Estimates, from a fitted model

ML-estimated formation enthalpy [eV/atom]
LiTaCl6 | -1.66
rhodium(III) bromide | -0.59
P5BrO7 [P21/c] | -1.60
ZnN2 | 0.12
AsH3Ni2O6 | -1.29
Ge2B4S4O9 | -1.73
Zn2Ge | -0.04
Gd2Cd2GeH6O10 | -1.93
Cs2Nd4CdS3Br10 | -2.08
Ge0.9Si0.1O2 | -2.06
RbPb13 | -0.08
MgCoBr4 | -1.19
Li3YbCoTl3O9 | -1.69
Tl2AgSbCl6 | -0.95
AgH3SeO5 | -0.79
BiOs | 0.38
Fe2(SeO4)3(H2O)9 [R-3] | -1.04
HfSb | -0.73
CuMoH6O7 | -1.23
MoPtS4 | -0.53
nitrogen trifluoride | -0.56
YAu4 | -0.55
BaCe0.9Gd0.1O2.975 [Pnma] | -3.53
Fe16Se7 | -0.18